Values estimated by a neural network (not simulated directly):

| Crystal | Symmetry | Theory | G-modulus [GPa] |
|---|---|---|---|
| GdZnGe | P63/mmc | ML-r²SCAN | 61 |